Calculated results with some random noise added

Formula & Space group & Case & Method & Remark & Result \\
\hline
zinc-blende BAs & - & Sn diffusing interstitially, q=0 & approximate HSE06 & - & migration barrier in all three dimensions 2.99 eV \\
tetragonal SrTiO$_{3}$ & - & Hf diffusing interstitially, q=+3, unpaired electrons: 1 & approximate HSE06 & - & migration barrier in all three dimensions 3.13 eV \\
InGaAs2 & P-4m2 & Mn migration by the interstitial mechanism, ordered zinc-blende, charge +2, unpaired electrons: 5 & approximate HSE06 & - & migration energy in the (0 0 1) plane 0.38 eV \\
BN & P63/mmc & H migration by the interstitial mechanism, hexagonal, charge +1 & approximate r²SCAN & - & migration energy in the (0 0 1) plane 0.88 eV \\
orthorhombic NiSi & - & O diffusing interstitially & approximate r²SCAN & - & ΔE$_{m}$ ([0 1 0] direction) 0.27 eV \\
wurtzite GaN & - & $\mathrm{Cd_{Ga}}$-$\mathrm{Cd_{Ga}}$ pair & approximate HSE06 & - & pair binding energy for neutral pair from neutral constituents (positive = bound) 0.04 eV \\
zinc-blende InP & - & $\mathrm{O_{P}}$-$\mathrm{O_{P}}$ pair & approximate HSE06 & - & pair binding energy for Fermi level at the valence band maximum (positive = bound) -0.11 eV \\
zinc-blende GaSb & - & $\mathrm{Ga_{Sb}}$-$\mathrm{Ga_{Sb}}$ pair & approximate HSE06 & - & (2−/3−) level relative to the valence band maximum 1.14 eV \\
theta-Al$_{2}$O$_{3}$ & - & $\mathrm{H_{i}}$-$\mathrm{F_{O}}$ pair & approximate HSE06 & - & pair binding energy for ($\mathrm{F_{O}}$-$\mathrm{H_{i}}$)$^{0}$ formed from $\mathrm{F_{O}}^{+}$ + $\mathrm{H_{i}}^{-}$ (positive = bound) 0.95 eV \\
fcc Pt & - & diffusion of Pt-site Ti via Pt vacancies & approximate r²SCAN & The lowest form has the vacancy as far from the guest as the definition allows, so they may repel, and be kept together only by the definition & migration barrier in all three dimensions 1.48 eV \\
rhombohedral YOF & - & La diffusing interstitially, q=+3 & approximate HSE06 & In r2SCAN the search met a form with two or more host atoms on other elements' sites, 3.7 eV under the path's top & migration energy in the (0 0 1) plane 3.95 eV \\
fluorite CaF$_{2}$ & - & $\mathrm{V_{Ca}}$-$\mathrm{Y_{Ca}}$ pair & approximate HSE06 & - & pair binding energy for Fermi level in the middle of the gap (positive = bound) 0.75 eV \\
monoclinic ZrO2 & P21/c & Si on Zr's site next to a vacancy of Zr & approximate HSE06 & Si_Zr–v_Zr(-4) may not be converged; v_Zr can rearrange into a lower defect & pair binding energy for ($\mathrm{Si_{Zr}}$-$\mathrm{V_{Zr}}$)$^{4-}$ formed from $\mathrm{Si_{Zr}}^{0}$ + $\mathrm{V_{Zr}}^{4-}$ (positive = bound) 1.9 eV \\
anatase (TiO$_{2}$) & - & $\mathrm{Y_{Ti}}$-$\mathrm{F_{O}}$ pair & approximate HSE06 & - & (+/0) level's depth below the conduction band minimum 2.15 eV \\
cubic Y$_{2}$O$_{3}$ & Ia$\bar{3}$, no. 206 & $\mathrm{Zr_{Y}}$-$\mathrm{Al_{Y}}$ pair & approximate HSE06 & - & pair binding energy for ($\mathrm{Al_{Y}}$-$\mathrm{Zr_{Y}}$)$^{+}$ formed from $\mathrm{Al_{Y}}^{0}$ + $\mathrm{Zr_{Y}}^{+}$ (positive = bound) 0.47 eV \\
ferroelectric orthorhombic HfO$_{2}$ & - & $\mathrm{Ta_{Hf}}$ defect & approximate HSE06 & some electrons of Ta_Hf(-3) may be the host's own; some electrons of Ta_Hf(-4) may be the host's own & (3−/4−) level relative to the valence band maximum 5.11 eV \\